Estimates from a network trained on simulations for materials that may not exist (not first-principles results):

Calculations on the platinum(110)/single-layer phosphorene junction with ML-r2SCAN+rVV10 with HSE06 band edges (remark: this method failed a lab check) yield a Schottky barrier Φ_n of 0.42 eV.
With ML-r2SCAN+rVV10, we obtain for MgC2O4·2H2O (Fddd, #70) a hole eff. mass of 6.5 m_e.
Calculations on EuTi4Cr2Si3 (P-3m1, #164) with ML-HSE06 yield an estimated band gap E_g of 0.00 eV.
Calculations on the amorphous SiO2/HfO2 interface modified by a layer of samarium oxide with ML-r²SCAN (remark: a learned potential made the glass; this method failed a lab check; the HfO2 is largely crystalline) yield a V_t shift of -0.492 V.